Within ML-r2SCAN+rVV10, SrClI (space group Pbca) is found to have an effective mass of a hole (m*$_h$) of 2.54 m0.
the In$_{0.375}$Ga$_{0.625}$As$_{0.8125}$Sb$_{0.1875}$–Al$_{0.4375}$In$_{0.5625}$P heterointerface, (001) orientation, at the in-plane lattice constant of In$_{0.0625}$Al$_{0.9375}$As was studied in ML-HSE06 + spin-orbit coupling (remark: this method failed a lab check), where its CBO (In$_{0.5625}$Al$_{0.4375}$P − In$_{0.375}$Ga$_{0.625}$As$_{0.8125}$Sb$_{0.1875}$) equals 0.53 eV.